BaSiTeO6 in P312, at 300 K / ML-DFT (r2SCAN) / κL: 9.2 W/mK